Estimated by a model fitted to DFT

{"formula": "Fddd TiGe2(010)/Pm-3m NdB6(111)", "xc": "ML-r²SCAN+rVV10", "work of separation [J/m²]": 1.6}
{"formula": "P-421m BaSe3(001)/P63mc CdSe(11-20)", "xc": "ML-r²SCAN+rVV10", "work of separation [J/m²]": 0.5}
{"formula": "P63/mmc Er(0001) on Pm-3m ScPt(110)", "xc": "ML-r²SCAN+rVV10", "work of separation [J/m²]": 2.8}
{"formula": "Pm-3m SmRh(110) on P-3m1 La2O3(0001)", "xc": "ML-r²SCAN+rVV10", "remark": "this method failed a lab check: work of separation", "work of separation [J/m²]": 1.5}
{"formula": "P63/mmc Os(0001)/P63/mmc Mg(0001)", "xc": "ML-r²SCAN+rVV10", "work of separation [J/m²]": 3.1}
{"formula": "Pm-3m LaZn(111)/Pmc21 AlGaN2(010) [wurtzite (10-10)]", "xc": "ML-r²SCAN+rVV10", "remark": "this method failed a lab check: work of separation", "work of separation [J/m²]": 2.1}
{"formula": "R-3m Ti8C5(01-12)/Pa-3 RuSe2(100)", "xc": "ML-r²SCAN+rVV10", "remark": "this method failed a lab check: work of separation", "work of separation [J/m²]": 2.3}
{"formula": "P-3m1 TiSe2(0001) on Fm-3m Pt(110)", "xc": "ML-r²SCAN+rVV10", "work of separation [J/m²]": 1.6}
{"formula": "Ca(111) on Si-ended W5Si3(110) (W5Si3 structure)", "xc": "ML-r²SCAN+rVV10", "remark": "this method has passed no lab check, and failed one on pairs that react", "work of separation [J/m²]": 2.2}
{"formula": "R-3m Y2C(10-14)/Fd-3m PrMg2(110)", "xc": "ML-r²SCAN+rVV10", "work of separation [J/m²]": 1.6}
{"formula": "Pm-3m YZn(100) on R-3c LaAlO3(0001)", "xc": "ML-r²SCAN+rVV10", "remark": "this method failed a lab check: work of separation", "work of separation [J/m²]": 1.4}
{"formula": "Fm-3m VN(100)/Fm-3m MgS(100)", "xc": "ML-r²SCAN+rVV10", "remark": "this method failed a lab check: work of separation", "work of separation [J/m²]": 0.5}
{"formula": "I4/mcm Ta5Si3(110) on Fm-3m Ag(100)", "xc": "ML-r²SCAN+rVV10", "work of separation [J/m²]": 2.7}
{"formula": "Cmcm YGe(010)/Fd-3m YPt2(110)", "xc": "ML-r²SCAN+rVV10", "work of separation [J/m²]": 3}
{"formula": "I4/m Nb5Se4(100) on P42/mnm Bi2MgO6(110)", "xc": "ML-r²SCAN+rVV10", "remark": "this method failed a lab check: work of separation", "work of separation [J/m²]": 2}
{"formula": "CoAl(110) on LaScO3(010) (orthorhombic perovskite structure)", "xc": "ML-r²SCAN+rVV10", "remark": "this method failed a lab check: a work of adhesion's change between two substrates", "work of separation [J/m²]": 1.4}